We used a machine-learned model to estimate what the named method would give for every value below; these are not calculations or measurements. Some random noise has been added.

With the estimated r2SCAN functional, the impurity-modified work of separation for Ta(110)/C-terminated Ti3AlC(111) with 13.9 atoms/nm² of Cl between film and substrate (remark: not checked against measurements) works out to 2.32 J/m².
Estimated r²SCAN+rVV10 | Re(0001) bonded to YVO4(100) with an amount of O equivalent to 1/4 ML in between (remark: this method failed a lab check: a work of adhesion's change between two substrates) | relaxed interfacial work of separation | 1.07 J/m²
Here the work of adhesion (energy per area to part the interface into relaxed surfaces, leaving the impurity where the energy is lower) for Ga(010) on WSi2(101) with a sheet density of 6.2e14 O atoms per cm² trapped beneath the film (remark: this method has passed no lab check, and failed one on pairs that react) is given by estimated r²SCAN+rVV10 as 1.7 J/m².
For the separation energy per unit area (after relaxation, impurity kept on the side that minimizes the energy) of Pd(001) on SnO2(110) with Ti impurities at 9.3e14 cm⁻² between them (remark: this method failed a lab check: a work of adhesion's change between two substrates), estimated r²SCAN+rVV10 yields 3.14 J/m².
For Co(0001) in contact with PtCoO2(01-12) across an interface containing S at 4.3 atoms per nm² (remark: this method has passed no lab check, and failed one on pairs that react), the estimated r²SCAN+rVV10 relaxed film-substrate work of separation is about 1.3 J/m².
Q: What is the estimated r2SCAN relaxed separation work for NiAl(110)/N-terminated Ta2N(-12-11) with 1.4e15 F atoms per square centimetre between film and substrate (remark: not checked against measurements)? A: 0.3 J/m².
The estimated r2SCAN value of the relaxed interfacial work of separation for Pt(111) on polar orthorhombic hafnia-structured ZrO2(210) with O impurities at 8.6e14 cm⁻² trapped beneath the film (remark: not checked against measurements) is 0.78 J/m².
For reference, the estimated r2SCAN interfacial work of separation for the Ir(111)/OsB2(210) interface with 1.4e15 atoms/cm² of H (remark: not checked against measurements) is 1.6 J/m².
The entry for a film of Ir(001) on Li2SiO3(100) with Zr at 1.05 monolayer coverage at the interface (remark: this method failed a lab check: a work of adhesion's change between two substrates) records the estimated r²SCAN+rVV10 work of separation (relaxed separated slabs minus the joined interface, per unit area, with the impurity on its preferred side) as 1.3 J/m².
At the estimated r2SCAN level, the relaxed separation energy per unit area for the interface between Ga(010) and rutile-structured TiO2(110) containing a sheet density of 1.3e15 O atoms per cm² (remark: not checked against measurements) is 1.45 J/m².
Property: relaxed work of separation (cost per unit area of detaching the film, with the impurity on the more favourable face); system: TiN(001) on quartz-structured SiO2(0001) with N at a coverage of 0.46 ML trapped beneath the film (remark: this method failed a lab check: a work of adhesion's change between two substrates); estimated r²SCAN+rVV10 value: about 0.29 J/m².
Using estimated r²SCAN+rVV10, we find that the relaxed separation work (lower of the values for leaving the impurity on the film or on the substrate) for an interface holding Cl at a coverage of 0.55 ML between NiAl(110) and WB(112) (remark: this method has passed no lab check, and failed one on pairs that react) is 0.6 J/m².
Estimated r2SCAN | β-gallia-structured Al2O3(100) coated with In(101), with 2.3 Cl atoms per square nanometre at the boundary (remark: not checked against measurements) | work of separation (relaxed, with the impurity staying on whichever surface gives the lower energy) | 0.0 J/m²
The work of separation after relaxation that estimated r2SCAN assigns to the Ru(0001)/α-cristobalite-structured SiO2(101) stack with 7.3e14 atoms/cm² of C between the layers (remark: not checked against measurements) is 0.01 J/m².
For the CuAu(101)/TaSi2(11-21) interface with a sheet density of 9.6e14 P atoms per cm² (remark: not checked against measurements), the estimated r2SCAN relaxed film-substrate work of separation is 0.9 J/m².
Modelling Hf-terminated SrHfO3(101) covered first with an amount of C equivalent to 0.67 ML and then with NiAl(110) (remark: this method failed a lab check: a work of adhesion's change between two substrates) with estimated r²SCAN+rVV10, one finds that the separation energy per unit area (after relaxation, impurity kept on the side that minimizes the energy) is 0.8 J/m².
For Tl(0001) deposited over O at a coverage of 2/3 ML on PtSi(011) (remark: this method has passed no lab check, and failed one on pairs that react), the estimated r²SCAN+rVV10 work of separation (relaxed separated slabs minus the joined interface, per unit area, with the impurity on its preferred side) is 1.60 J/m².
